These calculated values have been blurred a little, so none is exact.

Entry for Cl on Te's site next to a vacancy of Te in zinc-blende CdTe (F-43m): approximate HSE06 metastable (3+/2+) level's depth below the conduction band minimum = about 0.69 eV.
As for a vacant Ga site next to a vacant O site (Vac_Ga–Vac_O) in Ga1 In1 O4 Zn1 (P2/m, No. 10, ordered mixed crystal) (remark: the host may rearrange around v_Ga–v_O(+2); a lower state of v_Ga–v_O(+2) may be missing), the metastable (2+/+) level's depth below the conduction band minimum with approximate HSE06 comes out at about 1.70 eV.
Result for Ga on Hf's site next to La on Hf's site in HfZrO4 (Pc, an ordered alloy) (remark: the host may rearrange around Ga_Hf–La_Hf(0)), approximate HSE06 level, metastable (0/−) level's depth below the conduction band minimum: about 4.0 eV.
Applied to a Si atom occupying a Hf lattice site next to a Ta atom occupying a Hf lattice site (Si_Hf–Ta_Hf) in Hf1 O4 Zr1 (Pc, No. 7, ordered mixed crystal), approximate HSE06 gives the metastable (0/−) level's depth below the conduction band minimum as about 1.34 eV.
We report the approximate HSE06 metastable (−/2−) level's depth below the conduction band minimum for C on O's site next to Si on Zr's site in monoclinic ZrO2 (P21/c) as 1.31 eV.
Note that the approximate HSE06 metastable (5+/4+) level's depth below the conduction band minimum for C on O's site next to Ta on Zr's site in monoclinic ZrO2 (P21/c) is 1.9 eV.
We report the approximate HSE06 metastable (4+/3+) level's depth below the conduction band minimum for a F atom occupying an O lattice site next to a N atom occupying an O lattice site (F_O–N_O) in cubic Y2O3 (Ia-3, No. 206) as about 5.22 eV.
For a N atom occupying an O lattice site next to a Si atom occupying an Y lattice site (N_O–Si_Y) in bixbyite Y2O3, the metastable (−/2−) level's depth below the conduction band minimum at the approximate HSE06 level of theory is about 0.77 eV.
